Output of a DFT surrogate for real and hypothetical materials (not simulated directly)

- Y14Sc7N27 in R-3m: ML-DFT (r2SCAN) average electron effective mass 1.56 m_0
- Ca3LaY3CoO10 in Pca21: ML-r2SCAN+U average electron effective mass 11.5 m_0
- Rb4K2SbAs in P-6m2: ML-r2SCAN+rVV10 average electron effective mass 0.162 m_0
- NiMnBr4 in P-1: ML-r2SCAN+U+rVV10 average electron effective mass 4.7 m_0